# Estimates from a network trained on simulations for real and hypothetical materials

VIr/gallium antimonide (001) Schottky junction / ML-DFT (r2SCAN) / interfacial energy σ: 1.09 J/m2
NbRh3 on Ga2AsP(001) / ML-DFT (r2SCAN) / interfacial energy σ: 0.42 J/m2
molybdenum disilicide/In₂AsP(110) Schottky junction / ML-DFT (r2SCAN) / interfacial energy σ: 1.82 J/m2
osmium dioxide/gallium nitride (0001) Schottky junction / ML-DFT (r2SCAN) / interfacial energy σ: -1.28 J/m2